Surrogate-model predictions for real and hypothetical materials (not simulated directly):

monoclinic Mg2Pd2Al3 (C2/m) / ML-r2SCAN meta-GGA / shear modulus G: 50 GPa
rhombohedral BaSr2Zn2Ga2 (R-3m) / ML-r²SCAN+rVV10 / shear modulus G: 14.0 GPa
tetragonal CaMg4Rh2 (P42/mnm) / ML-r2SCAN meta-GGA / shear modulus G: 27.3 GPa
YSbCl (Pnma) / ML-r²SCAN+rVV10 / shear modulus G: 27.2 GPa
monoclinic CaMgSn2H4O8 (P21/c) / ML-r2SCAN meta-GGA / shear modulus G: 52 GPa
rhombohedral Ba2Pd6ZnB (R-3m) / ML-r2SCAN meta-GGA / shear modulus G: 27.5 GPa
cubic CaBeGe (F-43m) / ML-r2SCAN meta-GGA / shear modulus G: 39.3 GPa
monoclinic FrNp3O9 (P2/m) / ML-r2SCAN meta-GGA / shear modulus G: 34.7 GPa
tetragonal NaBaCaF3Te (P4/nmm) / ML-r2SCAN meta-GGA / shear modulus G: 24.1 GPa
monoclinic Na15Cu2Pb3Br9Cl22 (Cc) / ML-r2SCAN meta-GGA / shear modulus G: 7.6 GPa
orthorhombic Sc6PtAl5 (Cmmm) / ML-r2SCAN meta-GGA / shear modulus G: 41.5 GPa
tetragonal Ga6Co15Se2S2O3 (P4/mmm) / ML-r2SCAN meta-GGA / shear modulus G: 52 GPa
orthorhombic La8HfZn4Ni3 (Pnma) / ML-r2SCAN meta-GGA / shear modulus G: 16.6 GPa
rhombohedral V2O3F3 (R-3m) / ML-r2SCAN meta-GGA / shear modulus G: 47.7 GPa
MgTi8Zn3N12 (P-3m1) / ML-DFT (PBEsol) / shear modulus G: 146 GPa
rhombohedral Y12Rh6Au (R-3) / ML-r2SCAN meta-GGA / shear modulus G: 19.6 GPa
Zr5Mn9GaMo3 (I4mm) / ML-r2SCAN meta-GGA / shear modulus G: 60 GPa
tetragonal Ba3Po2O7 (P42/mnm) / ML-r2SCAN meta-GGA / shear modulus G: 41.4 GPa
monoclinic CsRa2TlGeF10 (C2/m) / ML-r²SCAN+rVV10 / shear modulus G: 14.1 GPa
Hf4Pd7Ga6 (Im-3m) / ML-r2SCAN meta-GGA / shear modulus G: 74 GPa
tetragonal NaLaInNbN4 (I-4) / ML-r2SCAN meta-GGA / shear modulus G: 34.3 GPa
RaLa2O6 (P-31m) / ML-r²SCAN+rVV10 / shear modulus G: 27.1 GPa
orthorhombic YTaPd2Sn2 (Pmn21) / ML-r2SCAN meta-GGA / shear modulus G: 55 GPa
orthorhombic BaLaCoO4 (P212121) / ML-r²SCAN+U / shear modulus G: 47.5 GPa